Estimates for ideal, clean interfaces

| Crystal | Functional | Remark | Work of separation W_sep [J m-2] |
|---|---|---|---|
| Fm-3m Th(100) on Fddd RuGa2(010) | estimated r2SCAN+rVV10 | this method failed a lab check: work of separation | 3.05 |
| tantalum nitride (100) (Fm-3m)/PrMg2(111) (Fd-3m) stack | estimated r2SCAN+rVV10 | - | 2.22 |
| dysprosium(10-10) (P63/mmc)/chromium aluminum carbide (0001) (P63/mmc) stack | estimated r2SCAN+rVV10 | - | 3.37 |
| nickel monoaluminide (110)/Nb-terminated niobium diboride (0001) | estimated r2SCAN+rVV10 | this method has passed no lab check, and failed one on pairs that react | 4.45 |
| Ti3AlN(100) (Pm-3m)/Ba2BiSbO6(01-12) (R-3) stack | estimated r2SCAN+rVV10 | this method failed a lab check: work of separation | 1.32 |
| selenium(10-10) (P3121)/aluminum fluoride (0001) (R-3c) stack | estimated r2SCAN+rVV10 | - | 0.21 |
| Pm-3n W(110) on P63mc CdSe(11-20) | estimated r2SCAN+rVV10 | this method failed a lab check: work of separation | 2.19 |
| Nb3Pt(111) (Pm-3n)/ruthenium(0001) (P63/mmc) stack | estimated r2SCAN+rVV10 | - | 4.86 |
| iridium(110) (Fm-3m)/cobalt monosilicide (110) (P213) stack | estimated r2SCAN+rVV10 | - | 4.5 |
| ruthenium(0001)/lanthanum phosphate (001) | estimated r2SCAN+rVV10 | this method failed a lab check: a work of adhesion's change between two substrates | 0.96 |
| dimolybdenum nitride (001) (I41/amd)/Zr3Al3C5(0001) (P63/mmc) stack | estimated r2SCAN+rVV10 | - | 2.78 |
| Pa-3 PdAs2(100) on P42/mnm FeGa3(001) | estimated r2SCAN+rVV10 | this method failed a lab check: work of separation | 2.1 |
| indium(110) (I4/mmm)/LiTl(100) (Pm-3m) stack | estimated r2SCAN+rVV10 | - | 1.34 |
| InGaAs2(100) (P-4m2) [zincblende (110)]/calcium pyroniobate (110) (Fd-3m) stack | estimated r2SCAN+rVV10 | - | 0.48 |
| Ti3B4(001) (Immm)/hafnium diboride (10-11) (P6/mmm) stack | estimated r2SCAN+rVV10 | - | 3.48 |
| CaTi2O4(001) (Cmcm)/lanthanum(100) (Fm-3m) stack | estimated r2SCAN+rVV10 | - | 1.77 |
| zinc(0001) (P63/mmc)/TiIr3(111) (Pm-3m) stack | estimated r2SCAN+rVV10 | - | 3.11 |
| scandium monosulfide (100) (Fm-3m)/HoTl(110) (Pm-3m) stack | estimated r2SCAN+rVV10 | - | 1.32 |
| Co2Al9(001) (P21/c)/ruthenium aluminide (100) (Pm-3m) stack | estimated r2SCAN+rVV10 | - | 6.56 |
| magnesium telluride (10-10) (P63mc)/molybdenum diselenide (0001) (P63/mmc) stack | estimated r2SCAN+rVV10 | - | 0.25 |
| Y3TaO7(010) (C2221)/AgYTe2(001) (P-421m) stack | estimated r2SCAN+rVV10 | - | 1.35 |
| TaNi2(112) (I4/mmm)/dysprosium(0001) (P63/mmc) stack | estimated r2SCAN+rVV10 | - | 3.89 |
| zirconium(0001) (P63/mmc)/niobium(110) (Im-3m) stack | estimated r2SCAN+rVV10 | - | 4.01 |
| iron platinum (101) (P4/mmm)/silver indium sulfide (101) (I-42d) stack | estimated r2SCAN+rVV10 | this method failed a lab check: work of separation | 1.62 |
| F-43m SiGe(110) on R-3m Ba2NF(10-14) | estimated r2SCAN+rVV10 | - | 1.38 |
| lanthanum nitride (100) (Fm-3m)/strontium sulfide (100) (Fm-3m) stack | estimated r2SCAN+rVV10 | - | 0.5 |
| Pa-3 MgSe2(110) on Fm-3m CdF2(110) | estimated r2SCAN+rVV10 | - | 1.32 |
| NbRh3(100) (Pm-3m)/titanium disilicide (111) (Fddd) stack | estimated r2SCAN+rVV10 | - | 4.71 |
| vanadium aluminum carbide (0001) (P63/mmc)/potassium sulfide (111) (Fm-3m) stack | estimated r2SCAN+rVV10 | this method failed a lab check: work of separation | 0.52 |
| F-43m TiPtGe(100) on P63/mmc MgMoN2(10-12) | estimated r2SCAN+rVV10 | - | 2.57 |
| scandium monogermanide (111) (Cmcm)/sodium chloride (100) (Fm-3m) stack | estimated r2SCAN+rVV10 | this method failed a lab check: work of separation | 0.28 |
| P6/mmm ZrB2(10-11) on Pbam Bi2Al4O9(010) | estimated r2SCAN+rVV10 | this method failed a lab check: work of separation | 0.78 |